Estimates, from a fitted model

# ML-estimated band gap [electron volts]; ML-estimated thermal conductivity [W/(m K)]; ML-estimated characteristic Debye temperature [kelvin]
K₃Fe₆ClO₁₀: 1.86 3.88 374
RbTiTaO5: 3.40 1.78 405
MgSnSe2: 1.25 1.37 239
NaHfCuTe0.12Se2.88: 1.07 0.85 199
SrHgSn₀.₉₅Ge₀.₀₅S₄: 2.69 0.66 208
AgGaGe₂Te₂Se₄: 1.55 0.56 181
RuSbNO₂: 0.95 6.5 364
Na₅GaSe₄: 2.80 1.32 220